Properties predicted by machine learning for possibly hypothetical materials:

Task: estimate the ML-HSE06+SOC result for the Al₀.₈₁₂₅Ga₀.₁₈₇₅P₀.₇₅Sb₀.₂₅–In₀.₃₁₂₅Al₀.₅Ga₀.₁₈₇₅As₀.₆₂₅P₀.₃₇₅ heterointerface, pseudomorphic on GaAs(001) (remark: this method failed a lab check).
Answer: electron barrier from the first layer into the second 0.3 eV

Q: What does ML-HSE06+SOC give for the AlP₀.₅As₀.₅–Hg₀.₃₁₂₅Mg₀.₆₈₇₅S₀.₉₃₇₅Te₀.₀₆₂₅ heterointerface, pseudomorphic on GaP(001) (remark: this method failed a lab check)?
A: The electron barrier from the first layer into the second is -0.3 eV.